{"formula": "amorphous Al59La23Ta12Si6 oxide", "xc": "ML-r2SCAN", "remark": "a learned potential made the glass", "estimated Eg including tail states [eV]": 4.17}
{"formula": "amorphous Mg0.58Al0.36Sc0.06O1.21", "xc": "ML-r2SCAN", "remark": "a learned potential made the glass", "estimated Eg including tail states [eV]": 3.64}
{"formula": "amorphous Ge0.09Sb0.13Se0.78", "xc": "ML-r2SCAN+D3", "remark": "a learned potential made the glass", "estimated electronic band gap ignoring tail states [eV]": 1.39}
{"formula": "amorphous As43La40Sc17 oxide", "xc": "ML-HSE06", "remark": "a learned potential made the glass", "estimated Eg including tail states [eV]": 5.05}
{"formula": "amorphous germanium aluminum scandium oxynitride (Al/(Ge+Al+Sc) = 0.23, Sc/(Ge+Al+Sc) = 0.05, N/(N+O) = 0.12)", "xc": "ML-r2SCAN", "remark": "a learned potential made the glass", "estimated Eg including tail states [eV]": 3.10}
{"formula": "amorphous Y55Ga24Ta21 oxynitride with 39% N", "xc": "ML-r2SCAN", "remark": "a learned potential made the glass", "estimated Eg including tail states [eV]": 2.91}
{"formula": "amorphous silicon magnesium yttrium oxynitride (Mg/(Si+Mg+Y) = 0.2, Y/(Si+Mg+Y) = 0.05, N/(N+O) = 0.38)", "xc": "ML-r2SCAN", "remark": "a learned potential made the glass", "estimated Eg including tail states [eV]": 3.46}
{"formula": "amorphous As oxynitride with 40% N", "xc": "ML-HSE06", "remark": "a learned potential made the glass", "estimated Eg including tail states [eV]": 3.12}
{"formula": "amorphous silicon scandium oxynitride (Sc/(Si+Sc) = 0.31, N/(N+O) = 0.19)", "xc": "ML-r2SCAN", "remark": "a learned potential made the glass", "estimated Eg including tail states [eV]": 3.39}
{"formula": "amorphous As0.17Sb0.11Te0.72", "xc": "ML-r2SCAN+D3", "remark": "a learned potential made the glass", "estimated electronic band gap ignoring tail states [eV]": 0.89}
{"formula": "amorphous Si0.57Y0.43O1.78", "xc": "ML-r2SCAN", "remark": "a learned potential made the glass", "estimated Eg including tail states [eV]": 4.68}
{"formula": "amorphous Mg0.47Si0.43Ti0.1O1.53", "xc": "ML-r2SCAN", "remark": "a learned potential made the glass", "estimated Eg including tail states [eV]": 3.31}
{"formula": "amorphous silicon yttrium oxynitride (Y/(Si+Y) = 0.3, N/(N+O) = 0.14)", "xc": "ML-HSE06", "remark": "a learned potential made the glass", "estimated Eg including tail states [eV]": 4.92}
{"formula": "amorphous Ge0.18Si0.19As0.11Te0.38Se0.14", "xc": "ML-r2SCAN+D3", "remark": "a learned potential made the glass", "estimated electronic band gap ignoring tail states [eV]": 1.26}
{"formula": "amorphous Ge0.59Te0.29Se0.12", "xc": "ML-HSE06", "remark": "a learned potential made the glass", "estimated electronic band gap ignoring tail states [eV]": 1.34}
{"formula": "amorphous Te0.7Ti0.17Ta0.13O2.06", "xc": "ML-HSE06", "remark": "a learned potential made the glass", "estimated Eg including tail states [eV]": 3.47}
{"formula": "amorphous Ga0.11As0.26Te0.63", "xc": "ML-HSE06", "remark": "a learned potential made the glass", "estimated electronic band gap ignoring tail states [eV]": 1.33}
{"formula": "amorphous Al0.54La0.33Si0.08Ta0.05O1.59", "xc": "ML-r2SCAN", "remark": "a learned potential made the glass", "estimated Eg including tail states [eV]": 4.23}
{"formula": "amorphous Si62Sr21Mg17 oxide", "xc": "ML-r2SCAN", "remark": "a learned potential made the glass", "estimated Eg including tail states [eV]": 4.37}
{"formula": "amorphous Ge0.37Si0.13Se0.5", "xc": "ML-r2SCAN+D3", "remark": "a learned potential made the glass", "estimated electronic band gap ignoring tail states [eV]": 1.55}
{"formula": "amorphous Ge47Ga6Te29Se18", "xc": "ML-r2SCAN+D3", "remark": "a learned potential made the glass", "estimated electronic band gap ignoring tail states [eV]": 1.15}
{"formula": "amorphous Sr88Si12 oxide", "xc": "ML-HSE06", "remark": "a learned potential made the glass", "estimated Eg including tail states [eV]": 3.95}
{"formula": "amorphous tin tantalum aluminum oxynitride (Ta/(Sn+Ta+Al) = 0.2, Al/(Sn+Ta+Al) = 0.12, N/(N+O) = 0.27)", "xc": "ML-r2SCAN", "remark": "a learned potential made the glass", "estimated Eg including tail states [eV]": 2.18}
{"formula": "amorphous Al0.03As0.17S0.8", "xc": "ML-r2SCAN+D3", "remark": "a learned potential made the glass", "estimated electronic band gap ignoring tail states [eV]": 2.15}